Approximate values from a learned model for known or invented materials (not calculations)

We ran ML-HSE06 on boron on the silicon site in silicon diselenide (SiSe2) (P2_1/c, monoclinic) (remark: further charges may be stable) and found that its transition level ε(-1/0) measured from the VBM is 0.8 eV.
We ran ML-r²SCAN with HSE06 band edges on iron on the calcium site in Ca5Si2N6 (C2/m, monoclinic) (remark: further charges may be stable) and found that its transition level ε(-1/0) measured from the VBM is 3.0 eV.
We ran ML-r²SCAN+rVV10 with HSE06 band edges on magnesium on the bismuth site in Bi2TeSe2 (Immm, orthorhombic) (remark: further charges may be stable) and found that its transition level ε(-1/0) measured from the VBM is 0.0 eV.
When zinc on the tellurium site in Cd3TeS2 (Fdd2, orthorhombic) is calculated with ML-r²SCAN+rVV10 with HSE06 band edges (remark: further charges may be stable), the transition level ε(-1/0) measured from the VBM is 1.7 eV.